formula, symmetry, theory, reflectivity at 450 nm [%]
Zr3TiC4, Pm-3m, ML-DFT (r2SCAN), 41.7
PdTa2Bi, Fm-3m, ML-DFT (r2SCAN), 51.8
Sn4Ga3InSr2, "P-4m2, #115", ML-DFT (r2SCAN), 63.6
Ga2Ir9La3, "F-43m, #216", ML-DFT (r2SCAN), 56.6